These calculated values have been blurred a little, so none is exact

* zinc-blende InP, N on P's site next to Sn on In's site: approximate HSE06 transition level below conduction band (+1/0) -0.48 eV
* wurtzite AlN [P63mc], nearest-neighbour pair of the Ge_Al substitutional defect and Ca at a site normally held by Al: approximate HSE06 energy of the +1/0 transition above the valence band top 0.86 eV
* 4H-SiC, complex of the Be-on-Si substitution and substitutional Mg on the Si site at nearest-neighbour separation: approximate HSE06 (remark: Be_Si–Mg_Si(-4) may not be converged) binding energy (positive if they attract) (Fermi level at the conduction band's bottom) -1.72 eV
* GaSb [F-43m], Ag interstitial carrying total charge +1, zinc-blende: approximate HSE06 long-range migration barrier (in all three dimensions) 0.09 eV
* α-quartz SiO2, As_Si-V_Si complex: approximate HSE06 binding energy (positive if they attract) (As_Si(+1) + v_Si(-1) → As_Si–v_Si(0)) 2.83 eV
* baddeleyite-type HfO2, C on O's site next to interstitial F: approximate HSE06 (remark: C_O–F_i(+5) can rearrange into a lower defect; C_O–F_i(+5) may not be converged; C_O–F_i can rearrange into a lower defect; the host may rearrange around C_O(+6); C_O(+6) may not be converged; F_i(+1) can rearrange into a lower defect; F_i can rearrange into a lower defect) equilibrium binding energy at the host's own trapped hole's level 0.05 eV
* cubic BAs [F-43m], substitutional arsenic on the boron sublattice: approximate HSE06 +1/0 thermodynamic level (from VBM) 1.02 eV
* Ga2O3 [C2/m], nickel migration by the interstitial mechanism, β-phase, charge +1, unpaired electrons: 1: approximate r2SCAN hopping barrier for long-range diffusion (along [0 1 0]) 0.29 eV
* bixbyite In2O3, 1NN complex of substitutional Si on the In site with a vacancy on the In sublattice: approximate HSE06 (remark: the host may rearrange around Si_In–v_In(+2); the host may rearrange around Si_In–v_In(+1)) +2/+1 ionization level above the VBM 0.18 eV
* hexagonal La2O3, +5 state of diffusing P interstitials: approximate r2SCAN (remark: The lowest form's or the saddle's largest moves, in the smaller cell and then in HSE06, add up to over 0.8 Å, so HSE06's value is less sure) migration barrier (within the (0 0 1) plane) 3.03 eV
* zinc-blende AlAs, V_As vacancy beside Te substituting for As: approximate HSE06 (remark: the host may rearrange around Te_As–v_As(-1); Te_As–v_As can rearrange into a lower defect) ε(0/-1) measured down from the conduction band edge 0.24 eV
* bixbyite Y2O3, F occupying one O site with Zr substituting for Y as its nearest neighbour: approximate HSE06 binding energy of the -1 complex 0.49 eV
* θ-Al2O3, substitutional Si on the Al sublattice beside Hf on the Al site: approximate HSE06 binding energy (Fermi level at the valence band's top) -0.35 eV
* monoclinic ZrO2, one N atom in place of a host O atom with an interstitial H atom as its nearest neighbour: approximate HSE06 (remark: N_O–H_i(+5) may not be converged) +5/+2 level below the conduction band minimum 4.13 eV
* wurtzite GaN, complex of In at a Ga site and Zn at a Ga site: approximate HSE06 binding energy when E_F lies at mid-gap -0.12 eV
* SiGe [F-43m], bromine migration by the interstitial mechanism, ordered zinc-blende, charge -1: approximate HSE06 migration enthalpy (in all three dimensions) 1.06 eV